The ML-estimated volume per atom of Ag2V2P3O12 is 11.72 Å³ per atom. The ML-estimated forbidden gap of Cs$_{0.6}$H$_{1.4}$SnCl$_6$ (Fm$\bar{3}$m) is 4.42 eV.